# Machine-learning estimates for possibly hypothetical materials (not first-principles results)

Sn (100) bonded to MoSi-terminated Mo3Si (001) by ML-r²SCAN+rVV10 -> spacing 2.0 Å
FeCo8Ag10Rh (P4/mmm) by ML-r²SCAN -> size of the spin polarisation at Fermi level 39 %